## HfO2 with a crystalline RuTa metal gate, with 4.5 O/nm² at the interface
ML-r2SCAN meta-GGA results
remark: a learned potential made the glass
work of separation W_sep without relaxation: 3.25 J m-2